{"compound": "silver gallium selenide (AgGaSe2)", "space_group": "I-42d", "method": "ML-r2SCAN+rVV10 shifted to the HSE06 gap", "n(589 nm)": 3.01}
{"compound": "Y6Al7", "space_group": "R-3m", "method": "ML-r2SCAN", "reflectivity at 633 nm [%]": 58.1}
{"compound": "Mg4Si2NiBi2As", "space_group": "R3", "method": "ML-r2SCAN+rVV10", "Fermi velocity v_F (rms) [×10⁵ m/s]": 5.14}
{"compound": "Ni3B(011) (Pnma) deposited on CdS(11-20) (P63mc)", "method": "ML-r2SCAN+rVV10 with HSE06 band edges", "remark": "this method failed a lab check", "Schottky barrier height for holes [eV]": 1.90}
{"compound": "Ba4Sr2Pt", "space_group": "C2/m", "method": "ML-r2SCAN", "C13 [GPa]": 5}
{"compound": "AgPd2S4", "space_group": "Fd-3m", "method": "ML-r2SCAN", "unscreened free-carrier plasma energy ħω_p [eV]": 2.66}
{"compound": "Gd2YAs2Ir3Pd", "space_group": "P21/m", "method": "ML-r2SCAN", "C33 [GPa]": 217}
{"compound": "Sc2PtGa3", "space_group": "P-6m2", "method": "ML-r2SCAN", "lightness in the CIE L*a*b* color space": 77.2}
{"compound": "LiAg2LuF8", "space_group": "I422", "method": "ML-r2SCAN shifted to the HSE06 gap", "n(589 nm)": 1.78}
{"compound": "LuCr2GaO8", "space_group": "Cmmm", "method": "ML-r2SCAN+U", "remark": "probably metallic, and in good metals electrons carry most of the heat", "minimal lattice thermal conductivity (k_min) [W m⁻¹ K⁻¹]": 1.62}
{"compound": "Mg3PtAg3Si2", "space_group": "P-62m", "method": "ML-r2SCAN", "interband ε_2 averaged over 800–2500 nm": 29.7}
{"compound": "Na2P2Se6", "space_group": "P21/m", "method": "ML-r2SCAN with spin–orbit coupling", "spin-splitting coefficient α_CB [eV Å]": 0.0000}
{"compound": "Nb4W3Ni", "space_group": "Pmmm", "method": "ML-r2SCAN", "ω_p,min [eV]": 4.20}
{"compound": "Cs2Cd2InAlTe6", "space_group": "C2/c", "method": "ML-r2SCAN", "estimated logarithmic volume derivative of the minimum direct bandgap [eV]": -0.03}
{"compound": "Na3AlSe3", "space_group": "P21/m", "system": "Na vacancy, in the growth that favours it most", "method": "ML-r2SCAN+rVV10 with HSE06 band edges", "remark": "further charges may be stable", "formation energy at the VBM for charge state 0 [eV]": 1.08}
{"compound": "Ba6Sb2O11", "space_group": "P1", "method": "ML-r2SCAN", "E(VB) − E(VB−1) [eV]": 0.010}
{"compound": "C14H15N3O4", "space_group": "P-1", "method": "ML-r2SCAN+rVV10", "total magnetic moment per atom [μB per atom]": 0.001}
{"compound": "Ag2Cr3TaS8", "space_group": "Pmna", "method": "ML-r2SCAN", "magnon bandwidth W [meV]": 53}
{"compound": "Ac3Au2", "space_group": "Pnma", "method": "ML-r2SCAN", "N(E_F) [per eV per atom]": 0.94}
{"compound": "Y6PdGa2", "space_group": "P-62m", "method": "ML-r2SCAN", "interband ε_2 at 1.5 eV": 19.2}
{"compound": "Ti2Pt2GaBi", "space_group": "I-42d", "method": "ML-r2SCAN with spin–orbit coupling", "spin-splitting energy ΔE (CB) [meV]": 9.2}
{"compound": "Np8P3Te4S", "space_group": "R-3m", "method": "ML-r2SCAN", "reflectivity at 550 nm [%]": 28.6}
{"compound": "La2MgGa4FeNi4Pt4", "space_group": "P3", "method": "ML-r2SCAN", "absorption cross section per unit volume of a small sphere in water from 700 to 1350 nm [μm²/μm³]": 4.90}
{"compound": "Ti5Ge3", "space_group": "P63/mcm", "method": "ML-r2SCAN", "unscreened plasma energy (minimum over polarisation directions) [eV]": 2.08}
{"compound": "Ag2Al2Se3S", "space_group": "C2", "method": "ML-r2SCAN", "index of refraction": 2.44}
{"compound": "AgSc5S8", "space_group": "F-43m", "method": "ML-r2SCAN", "m*_pol (electron) [m_e]": 0.91}
{"compound": "RbBa3Ag2P6O24", "space_group": "Fdd2", "system": "T/K = 300", "method": "ML-r2SCAN+U", "median group velocity of heat-carrying phonons [km s⁻¹]": 1.92}
{"compound": "TaV2C", "space_group": "C2/m", "method": "ML-r2SCAN", "reflectivity at 450 nm [%]": 52.1}
{"compound": "KGa9O14", "space_group": "P21/c", "method": "ML-r2SCAN", "average elastic wave velocity v_m [km s⁻¹]": 3.69}
{"compound": "CsCaAs", "space_group": "P4/nmm", "method": "ML-r2SCAN with spin–orbit coupling", "linear spin-splitting coefficient for holes [eV Å]": 0.0000}
{"compound": "Mg4Pt3Zn", "space_group": "I4/mmm", "method": "ML-r2SCAN", "product of resistivity and electron mean free path along the most favourable axis [×10⁻¹⁶ Ω m²]": 11.0}
{"compound": "ErPdIn", "space_group": "P-62m", "method": "ML-r2SCAN", "remark": "4f levels left out", "estimated E_g^SOC [eV]": 0.00}